Machine-learning estimates, not calculations

{"compound": "cubic C(111)/NaI(100)", "method": "surrogate r2SCAN+rVV10", "separation work [J/m^2]": 0.38}
{"compound": "Fm-3m GeTe(100) on I4/mmm Sr2ZnN2(001)", "method": "surrogate r2SCAN+rVV10", "separation work [J/m^2]": 0.61}